According to ML-DFT-r2SCAN, the (001) surface of AcO(OH) (P2_1/m, #11) has an IP of 4.5 eV.
According to ML-DFT-r2SCAN, LiCaOF(101) (Pnma, #62) has an IP of 4.5 eV.
At the ML-DFT-r2SCAN level, Zn3Cd2Te5(30-1) (C2, #5) shows an IP of 5.5 eV.
At the ML-DFT-r2SCAN level, Y3Mg2NbN6(10-1) (C2/m, #12) shows an IP of 3.7 eV.